# Properties predicted by machine learning for real and hypothetical materials

## As3 Ca6 N1 [No. 148], temperature: 300 K
ML-r2SCAN+rVV10 results
κ_lat (c axis): 2.60 W/m·K